ML-r²SCAN predicts that BaLi3La3Sn2O9 (C2/c) has a m$_e$* of 1.20 mₑ.
ML-r2SCAN+rVV10 predicts that Mg3WO6 (R3) has an enthalpy of formation of -2.82 eV per atom.